Compound & Symmetry & System & Method & Result \\
\hline
RbGdPdO3 & C2/m & - & ML-DFT (r2SCAN) & amorphous limit of the lattice thermal conductivity 0.8 W m⁻¹ K⁻¹ \\
hexagonal AuYP & P-6m2 & - & ML-DFT (r2SCAN) & ħω_p,min 4.2 eV \\
ordered Ba$_{0.25}$Sr$_{0.25}$Ca$_{0.5}$Se & P2/m & - & ML-r²SCAN+rVV10 shifted to the HSE06 gap & photon energy hν at the 1 per micron onset of direct absorption 3.4 eV \\
orthorhombic bismuth thiophosphate & Ibca & at 300 K & ML-DFT (r2SCAN) & lattice thermal conductivity at a grain size of 100 nm 0.6 W m⁻¹ K⁻¹ \\